## β-Al0.25In0.25Ga1.5O3/β-Al1.5In0.25Ga0.25O3 heterojunction, pseudomorphic on β-Al1.5Ga0.5O3(−201)
an ML model of a dielectric-dependent hybrid + spin-orbit coupling results
remark: this method failed a lab check
ΔEc (β-Al1.5In0.25Ga0.25O3 relative to β-Al0.25In0.25Ga1.5O3): 0.95 eV

## Sc4Nb5V4N5 (space group P-1, triclinic)
ML-DFT (r2SCAN) results
electrical resistivity at 300 K: 66 μΩ-cm

## ZnSnAsP (space group I2_12_12_1, orthorhombic), Li atom occupying a Zn lattice site (Li_Zn), Δμ at the growth limit of lowest defect ΔHf
ML-r²SCAN with HSE06 band edges results
remark: further charges may be stable
midgap formation energy: 0.40 eV

## ordered Al3.75Ga1.25FeCo4 (space group P-1, triclinic), Co interstitial migration, path: the easiest
ML-r²SCAN on a learned potential's paths results
activation energy for migration: 0.76 eV

## ZnSiSb2 (space group I-42d), (110) surface, from the bulk band edges
ML-DFT (r2SCAN) results
ionization potential: 4.71 eV

## Li7Nb8O24 (space group P1, triclinic)
ML-DFT (r2SCAN) results
bulk modulus B: 112 GPa

## Fm-3m NaCl(100)/Fd-3m La2Zr2O7(110) interface
ML-r²SCAN+rVV10 results
remark: this method failed a lab check
work of separation (WoS): 0.41 J/m²

## La2NiTi3O10 (space group I-4m2, tetragonal)
ML-hybrid DFT (HSE06) results
high-frequency dielectric constant: 4.88

## perovskite SmGaO3 (100), from the bulk band edges
ML-hybrid DFT (HSE06) results
remark: 4f levels left out
ionization potential: 7.74 eV

## LaSi2Ag3Bi2O10 (space group Pc, monoclinic)
ML-r²SCAN, averaged at 300 K, over all directions results
average hole effective mass: 4.7 m_0

## Hg in Al at 750 K
ML-DFT (r2SCAN) results
GB segregation free energy: -0.42 eV

## Al0.8125Ga0.1875As0.4375Sb0.5625/InP on AlAs0.625Sb0.375(110)
ML-HSE06 + spin-orbit coupling results
remark: this method failed a lab check
ΔEc (InP relative to Al0.8125Ga0.1875As0.4375Sb0.5625): -0.52 eV

## a-Zn0.5Zr0.5O1.29N0.14 gate dielectric on Ge
ML-r²SCAN with hybrid band edges results
remark: a learned potential made the glass; this method failed a lab check
electron tunneling barrier: 1.77 eV

## P42/nmc Zn3P2(001) on P-4m2 CdZnTe2(100) [zincblende (110)]
ML-r²SCAN+rVV10 with HSE06 band edges results
ΔEv (Zn3P2 relative to CdZnTe2): 0.56 eV

## F-43m SiC(110)/Fm-3m HgF2(111) interface
ML-r²SCAN+rVV10 results
remark: this method failed a lab check
work of separation (WoS): 3.37 J/m²

## a-Nb0.9Hf0.1O2.1N0.23 gate dielectric on 4H-SiC
ML-r²SCAN with hybrid band edges results
remark: a learned potential made the glass; this method failed a lab check
electron tunneling barrier: -0.38 eV

## P6_3/mmc Ti(0001)/Cm ScAl3N4(010) [wurtzite (11-20)] interface
ML-r²SCAN+rVV10 with HSE06 band edges results
remark: this method failed a lab check
Schottky barrier to the conduction band: 1.83 eV

## β-Al1.5In0.25Ga0.25O3/β-Al0.75In0.5Ga0.75O3 heterojunction, pseudomorphic on β-Al0.5In0.5GaO3(−201)
an ML model of a dielectric-dependent hybrid + spin-orbit coupling results
remark: this method failed a lab check
ΔEc (β-Al0.75In0.5Ga0.75O3 relative to β-Al1.5In0.25Ga0.25O3): -0.63 eV

## bilayer TaMn2Te3
ML-r²SCAN+rVV10 results
remark: this method failed a lab check
reversible work of separation per unit interface area: 0.333 J/m²

## Ca14ZnCuO16 (space group P4/mmm, tetragonal)
ML-r²SCAN+U results
remark: without LO-TO splitting
highest Γ-point phonon frequency: 535 cm⁻¹

## OsIr3Al5 (010) (space group Cmmm, orthorhombic)
ML-DFT (r2SCAN) results
surface energy: 2.11 J/m²

## Ca2NdTaO6 (space group P21), (10-1) surface, from the bulk band edges
ML-DFT (r2SCAN) results
remark: 4f levels left out
ionization potential: 6.20 eV

## Li6Y3Sc3Se8S4 (space group P-1, triclinic), Li-on-Sc antisite (Li_Sc)
ML-r²SCAN+rVV10 with HSE06 band edges results
remark: further charges may be stable
transition level ε(0/-) measured from the VBM: 0.33 eV

## Pt3Te4 on Ge(001)
ML-r²SCAN with HSE06 band edges results
remark: this method failed a lab check
Schottky barrier to the conduction band: 0.70 eV

## Fm-3m TaN(100)/Fm-3m PbTe(111) interface
ML-r²SCAN+rVV10 with HSE06 band edges results
remark: this method failed a lab check
Schottky barrier to the conduction band: -0.61 eV

## Sc4Cu2Zn3 (space group P4/mmm, tetragonal)
ML-DFT (r2SCAN) results
E_form: -0.32 eV/atom

## Fm-3m HfO2(110)/Immm CsS(101) interface
ML-r²SCAN+rVV10 results
remark: this method failed a lab check
work of separation (WoS): 0.75 J/m²

## FrLi2P (space group Pmmn, orthorhombic)
ML-r²SCAN+rVV10 results
hole effective mass mp*: 0.64 m_0

## Pd8Au2B (010) (space group Imm2, orthorhombic)
ML-DFT (r2SCAN) results
surface energy: 1.50 J/m²

## MgBe4Cd2S7 (space group P-1, triclinic)
ML-hybrid DFT (HSE06) results
E_form: -1.06 eV/atom

## RhPt2Ge4 (space group C2/m, monoclinic)
ML-DFT (r2SCAN) results
ωp: 4.39 eV

## AuZn (space group Pm-3m, cubic), Au interstitial migration, path: the easiest
ML-r²SCAN on a learned potential's paths results
activation energy for migration: 0.03 eV